formula  symmetry  case  method  result
BaZnSnSe4  P4/nbm  at 300 K  ML-r²SCAN+rVV10  isotopically pure lattice thermal conductivity 2.12 W/(m·K)
Au2In7N7  Im-3m  -  ML-DFT (r2SCAN)  formation energy from the elements 0.15 eV per atom